# A fitted model's guesses

formula; theory; interface energy [J/m²]
Hf5Sn3 in contact with β-Ga2O3(100); ML-r²SCAN; -2.82